At the ML-HSE level, C36H30Br2WO2P2 in P1 shows an estimated band-gap energy of 3.29 eV.
According to ML-r²SCAN, the Y4Ru3 (321) surface in I-43d has a γ_surf of 1.33 J m⁻².
According to ML-r²SCAN+rVV10, Rb2Ca2Se3 in C2/m has an estimated band-gap energy of 2.60 eV.
According to ML-r²SCAN, the Tl2ZrTa2MoO11 (12-3) surface in P-1 has a γ_surf of 0.72 J m⁻².
According to ML-r²SCAN with HSE06 band edges, the ScFe2/ZnO(10-10) interface (remark: this method failed a lab check) has a ΦBn of -0.24 eV.
At the ML-r²SCAN level, the TiMo2As (212) surface in P4_2/mmc shows a γ_surf of 2.15 J m⁻².
According to ML-r²SCAN with HSE06 band edges, Ge incorporated on the Al sublattice (Ge_Al) in AgAlSeS in I2_12_12_1 (growth conditions giving the lowest defect formation energy) (remark: further charges may be stable) has an E_form (EF at midgap) of 0.57 eV.
At the ML-r²SCAN level, BaNdCr2O5 in P4/mmm shows a bulk modulus K of 152 GPa.